Surrogate-model predictions for possibly hypothetical materials (not calculations):

Compound & Space group & System & Theory & Remark & Result \\
\hline
ScCl2F & Immm & temperature: 300 & ML-r²SCAN+rVV10 & - & mean κ_lat at 300 K with no phonon–isotope scattering (r2SCAN phonon BTE) 7 W/(m·K) \\
thallium in platinum at 600 K & - & - & ML-DFT (r2SCAN) & - & grain boundary segregation free energy -0.4 eV \\
HfB2(11-20)/polar orthorhombic ZrO2(100) stack & - & - & ML-r²SCAN+rVV10 with HSE06 band edges & this method failed a lab check & φ_Bn 1.5 eV \\
a-(SnO2)0.68(ZnO)0.2(SiO2)0.12 & - & - & ML-DFT (r2SCAN) & a learned potential made the glass & dielectric constant κ (static) 13 \\